To the reader: each result here is what a machine-learned model estimates the named functional would give, not a calculation or measurement. Some random noise has been added.

In the ML-predicted HSE06 description of a substitutional vanadium atom adjacent to a nitrogen interstitial in diamond cubic silicon, the binding energy (positive if they attract) (between neutral defects) is about 2.47 eV.
For a single Zr interstitial trapped by the N3V complex in diamond cubic Si (remark: all defects neutral), ML-predicted HSE06 gives the binding energy of the added interstitial as about 2.9 eV.
For the relaxed interfacial work of separation of the Sb(0001)/Mo-terminated Mo3Si(001) interface after the addition of Cl at a coverage of 1.83 ML (remark: this method has passed no lab check, and failed one on pairs that react), ML-predicted r2SCAN+rVV10 yields 0.60 J/m².
ML-predicted HSE06 binding energy of the added interstitial for a dopant-vacancy complex of composition Sn3V in diamond cubic Si (Fd-3m) after capturing interstitial Sc (remark: all defects neutral): 1.7 eV.
If you need the interfacial dopant segregation energy for an interstitial F atom at an interface site in the Nb3In/Si(111) stack (remark: an idealized interface), ML-predicted r2SCAN gives about -1.20 eV.
Within the ML-predicted r2SCAN approximation, the segregation energy (minimum dopant energy over interface sites minus its energy within the semiconductor) for Mg occupying one Si site located at the Si(110)/Sb boundary (remark: an idealized interface) takes the value -1.5 eV.
Our ML-predicted HSE06 estimate of the association energy (neutral defects, positive means attraction) for a Hf interstitial neighboring a Ni interstitial in diamond cubic silicon is 1.2 eV.
For the pairing energy for neutral defects (positive means attraction) for a selenium-for-phosphorus substitution next to a zinc-for-gallium substitution in GaP, the ML-predicted HSE06 value is about 2.9 eV.
The ML-predicted r2SCAN value of the interface segregation energy (lowest-energy interface site minus semiconductor bulk site) for the N_Si substitutional defect at the interface between Nb3Pt and Si(001) (remark: an idealized interface) is -1.93 eV.
With exchange and correlation described by ML-predicted HSE06, the binding energy Eb (isolated defects minus complex) for neutral defects for Na on Ge's site next to interstitial F in zinc-blende SiGe (F-43m, an ordered alloy) is 2.60 eV.
ML-predicted HSE06 binding energy of the complex for neutral pair from neutral constituents (> 0 is attractive) for a defect pair of the vanadium interstitial and Na on the Ge site in zinc-blende SiGe (an ordered alloy): 2.73 eV.
In this work, the relaxed film-substrate work of separation for the Ir(111)/tetragonal zirconia-structured ZrO2(101) interface with 11.0 atoms of Si per square nanometre (remark: not checked against measurements) at the ML-predicted r2SCAN level is 1.11 J/m².
Note that the ML-predicted HSE06 binding energy (positive if they attract) (between neutral defects) for S on O's site next to interstitial Ti in rhombohedral LaAlO3 (R-3c) is about 0.6 eV.
Q: What is the ML-predicted HSE06 binding energy (positive if they attract) (between neutral defects) for the P-Sn pair (PGe–SnGe) in α-Ge? A: 0.7 eV.
In the ML-predicted r2SCAN description of GdSi on Ge(110) with the Zn_i defect at the interface (remark: an idealized interface), the interfacial dopant segregation energy is about -2.04 eV.
